All results below come from a machine-learned surrogate that estimates what the named method would give; none is a calculation or measurement. Some random noise has been added.

Result for the Al3Sc(111)-on-VSi-terminated trivanadium silicide (001) interface carrying 6.9 H atoms per square nanometre (remark: this method has passed no lab check, and failed one on pairs that react), ML-r2SCAN+rVV10 level, work of separation (relaxed, with the impurity staying on whichever surface gives the lower energy): 2.6 J/m².
If you need the interfacial dopant segregation energy for the Ni_i defect located at the silicon(001)/tantalum disulfide boundary (remark: an idealized interface), ML-r²SCAN gives -1.4 eV.
The ML-HSE06 prediction for the binding energy (positive if they attract) (between neutral defects) of the (Cl_i–Zn_i) defect complex in hafnium silicate (I41/amd) is 5.45 eV.
Entry for the tungsten(110)/tantalum hemicarbide (01-11) interface with N at an areal density of 5.7 nm^-2 (remark: this method has passed no lab check, and failed one on pairs that react): ML-r2SCAN+rVV10 relaxed film-substrate work of separation = about 4.0 J/m².
For S on Si's site next to interstitial vanadium in zinc-blende SiGe (F-43m, an ordered alloy), the association energy (neutral defects, positive = bound) at the ML-HSE06 level of theory is about 0.8 eV.
Within ML-r2SCAN+rVV10, the relaxed work of adhesion for copper(111) in contact with hafnium silicate (100) across an interface containing 6.4e14 N atoms per square centimetre (remark: this method failed a lab check: a work of adhesion's change between two substrates) comes to about 0.3 J/m².
ML-r²SCAN predicts the bulk-to-interface transfer energy (dopant energy at the best interface site minus that in the semiconductor) for the Ti_i defect at the interface of hafnium digermanide on silicon(001) (remark: an idealized interface) to be about -1.5 eV.
If you need the relaxed work of separation (impurity left on the energetically preferred surface) for baddeleyite-type zirconia(001) coated with platinum(111), with Cl at a coverage of 0.20 ML at the boundary (remark: this method failed a lab check: a work of adhesion's change between two substrates), ML-r2SCAN+rVV10 gives 0.41 J/m².
In ML-HSE06, the binding energy (positive if they attract) (between neutral defects) associated with the Mg–N complex (MgTi–NO) in anatase titanium dioxide (I4<sub>1</sub>/amd) is -0.1 eV.
Evaluating the segregation energy per atom (most stable interface position minus a position inside the semiconductor) for the Sc interstitial located at the silicon(110)/iron tetraboride boundary (remark: an idealized interface) with ML-r²SCAN gives about -1.98 eV.
The ML-HSE06 number for the association energy (energy released on pairing, with all species neutral) of 1L-MoSe2 containing Li occupying one Mo site and one Na atom adsorbed on the sheet as nearest neighbours is 1.5 eV.
Note that the ML-r²SCAN interfacial segregation energy (energy at the preferred interface site, taking the semiconductor interior as zero) for Ni at an interstitial site at the interface that silicon(001) forms with Au2Ga (remark: an idealized interface) is -1.1 eV.
Going by ML-HSE06, the E_bind (positive if bound) for neutral pair from neutral constituents for a pair made of palladium incorporated on the magnesium sublattice and scandium incorporated on the magnesium sublattice (PdMg–ScMg) in rocksalt MgO should be about 2.11 eV.
The predicted binding energy of the complex (energy cost of separating the pair) for neutral defects for the Fe_{i}–N_{i} center in rhombohedral perovskite lanthanum aluminate, using ML-HSE06, is 4.0 eV.
